# Output of a DFT surrogate for known or invented materials (not calculations)

TlSmTe2 (R-3m, No. 166); ML-HSE (remark: 4f levels left out); estimated bandgap: 1.01 eV
Cu2ZnGeTe2S2 (Pmn21, No. 31); ML-QSGW; estimated bandgap: 1.34 eV
CeYB2O6 (P-1, No. 2); ML-HSE; estimated bandgap: 4.36 eV
RbFeTcO3 (R3m, No. 160); ML-HSE; estimated bandgap: 2.01 eV
Cs5Rb5Na2N4 (P21, No. 4); ML-HSE; estimated bandgap: 0.44 eV
CsY3Cu2Te6 (P4/mmm, No. 123); ML-G0W0 with spin-orbit coupling; estimated bandgap: 1.08 eV
CaAl2N2 (R-3m, No. 166); ML-G0W0 with spin-orbit coupling; estimated bandgap: 2.11 eV
Ag4SeF3 (P2/c, No. 13); ML-HSE; estimated bandgap: 0.00 eV
Ca2NiTe4O10Cl2 (P-1, No. 2); ML-HSE; estimated bandgap: 4.40 eV
ordered Sr0.5Ca0.5Ge (Pmc21, No. 26); ML-HSE; estimated bandgap: 0.00 eV
Gd3YV4O16 (C222, No. 21); ML-HSE; estimated bandgap: 4.55 eV
NaCaMnV5O9 (P21/m, No. 11); ML-GW (G₀W₀@r²SCAN); estimated bandgap: 1.75 eV